Neural-network predictions (not first-principles results).

crystal	symmetry	functional	remark	highest zone-center phonon frequency [cm-1]
AlMo5O9	C2	ML-B3LYP	without LO-TO splitting	726
HZnFeF6	P4_2nm	ML-r2SCAN+U	without LO-TO splitting	2219
benitoite-type KCaP3O9	-	ML-r2SCAN	without LO-TO splitting	1318
TiAg2Ga2	I4/mmm	ML-r2SCAN	without LO-TO splitting	260
NbO(AsO4)	C2	ML-r2SCAN	without LO-TO splitting	984
SrY2S4	Imma	ML-r2SCAN+rVV10	without LO-TO splitting	324
BaY2PbS4F2	P2_12_12	ML-r2SCAN+rVV10	without LO-TO splitting	415
Hf3S2O9	Pnna	ML-r2SCAN	without LO-TO splitting	1017